Surrogate-model predictions

diamond (C), V_C-Naᵢ
functional: ML-HSE06 hybrid DFT
remark: shallow levels aren't counted
transition level above valence band (+1/0): 0.82 eV